Surrogate-model predictions for known or invented materials (not simulated directly)

a-Zn33Nb25Ge42 (at.%)
functional: ML-r2SCAN+rVV10
remark: a learned potential made the glass
Young's modulus: 97 GPa

Zn1 Zr3(321) slab (Pm-3n, #223)
functional: ML-DFT-r2SCAN
surface energy: 1.80 J/m2

Br1 Cl7 O4 Pd8(100) slab (C2, #5)
functional: ML-DFT-r2SCAN
ionization energy: 6.22 eV

Mo6 Rb4 S13 (C2/c, #15)
functional: ML-r2SCAN+rVV10
mean electron mass: 3.9 m_e

Fe8 Mg1 (R-3, #148)
functional: ML-DFT-r2SCAN
energy of formation: 0.10 eV/atom

MoSi2 on β-Ga2O3(100)
functional: ML-DFT-r2SCAN
interface energy: 1.00 J/m²

Ba2 O6 Rh1 Ru1 (R-3, #148)
functional: ML-DFT-r2SCAN
hole mass: 2.57 m_e

half-Heusler ZrPtSn, substitutional vanadium impurity at the platinum site
functional: ML-DFT-HSE06
remark: further charges may be stable
transition level above valence band (+1/0): 0.19 eV

AlN(0001) covered by ErPt3
functional: ML-r2SCAN with HSE06 band edges
remark: this method failed a lab check; 4f levels left out
electron barrier: 2.90 eV

Ga1 Mo1 O5 Zn2 (R3m, #160)
functional: ML-r2SCAN+U
remark: without LO-TO splitting
top optical phonon: 689 cm-1

Rh4 Ru1 Si1 (Pmmm, #47)
functional: ML-DFT-HSE06
predicted band gap: 0.00 eV

a-(La2O3)0.317(Al2O3)0.309(MgO)0.374
functional: ML-r2SCAN with HSE06's shift
remark: a learned potential made the glass; this method failed a lab check
predicted Tauc gap: 5.55 eV